* Ag5 Cr4 Pd1 in P4/mmm: ML-DFT (r2SCAN) square root of the mean-square Fermi velocity 5.43 ×10⁵ m/s
* Co3 Ge1 Ti2 in P6₃/mmc: ML-DFT (r2SCAN) square root of the mean-square Fermi velocity 2.05 ×10⁵ m/s